Calculated results with some random noise added

| crystal | system | functional | donor level (1+/0) below Ec [eV] |
|---|---|---|---|
| baddeleyite (zirconia) | germanium–silicon complex (Ge_Zr–Si_Zr) | approximate HSE | 4.2 |